# ML estimates for real and hypothetical materials

According to an ML model of a learned potential, non-crystalline SiMgTaON (19.3 at.% Si, 14.6 at.% Mg, 5.5 at.% Ta, 47.9 at.% O and 12.7 at.% N) has a density of 3.68 g/cm3. According to an ML model of a learned potential, non-crystalline Ge-Sb-S (35 at.% Sb and 26 at.% S, balance Ge) has a density of 4.81 g/cm3. At the ML model of a learned potential level, non-crystalline yttrium silicon aluminum oxide (Si/(Y+Si+Al) = 0.34, Al/(Y+Si+Al) = 0.29) shows a density of 3.63 g/cm3. According to an ML model of a learned potential, non-crystalline Sb-Se (47 at.% Se, balance Sb) has a density of 5.48 g/cm3.